Q: What does ML-r²SCAN give for Au₂CoFe (P4/nmm, no. 129)?
A: The daylight transmission at 10 nm thickness is 26.5 %.

Task: estimate the ML-r2SCAN+U result for the (0001) surface of Cu2FeRh3O7 (P63/mmc).
Answer: predicted surface band gap 0.22 eV

Task: estimate the ML-r²SCAN result for Cu₄TeZr₂ (Cmmm, no. 65).
Answer: Im ε_inter at ħω = 1.25 eV 24.9

Q: What does ML-r²SCAN give for AsGdORu (P4/nmm, no. 129)?
A: The TD is 318 K.

Task: estimate the ML-r²SCAN result for Ba2InO3Cl (P4/nmm).
Answer: 13 component of the elastic stiffness tensor in Voigt notation 43 GPa

Task: estimate the ML-r²SCAN result for GdN₃Sn₃ (R3̄, no. 148).
Answer: cohesive energy (E_coh) 4.36 eV atom⁻¹

Q: What does ML-r²SCAN give for Au₂Sn₂V (P3̄m1, no. 164)?
A: The vibrational free energy F_vib at T = 600 K is -224 meV atom⁻¹.

Task: estimate the ML-r²SCAN result for Pt₂ScZr₃ (Pmc2₁, no. 26).
Answer: N(EF) including spin-orbit coupling 0.610 per eV per atom